Approximate values: calculated results with some random noise added.

Based on approximate r2SCAN, the interface segregation energy E_seg with respect to bulk Ge for Li in an interfacial interstitial site of the GaAs/Ge(110) heterostructure (areal density 1.46 × 10¹⁴ cm⁻²) is estimated at 0.03 eV.
If you need the impurity segregation energy (interface minus bulk Si0.75Ge0.25) for tellurium occupying germanium or silicon sites at the interface of silicon grown on (001)-oriented Si0.75Ge0.25 (areal density 0.83 × 10¹⁴ cm⁻²) (remark: the alloy is an ordered stand-in), approximate r2SCAN gives 0.01 eV.
In approximate r2SCAN, the impurity segregation energy (interface minus bulk Si0.5Ge0.5) associated with Zn in place of Ge or Si at the interface of Si0.5Ge0.5 on Si(110) (1.19×10¹⁴ per cm²) (remark: the alloy is an ordered stand-in) is about 0.03 eV.
The entry for B in place of Al or Ga at the interface of AlAs on GaAs(001) (0.78×10¹⁴ per cm²) records the approximate r2SCAN impurity segregation energy (interface minus bulk AlAs) as about -0.17 eV.
Approximate HSE06 puts the impurity segregation energy (interface minus bulk Si0.75Ge0.25) for sulfur occupying germanium or silicon sites at the interface of silicon grown on (001)-oriented Si0.75Ge0.25 (areal density 1.66 × 10¹⁴ cm⁻²) (remark: the alloy is an ordered stand-in) at about -0.05 eV.
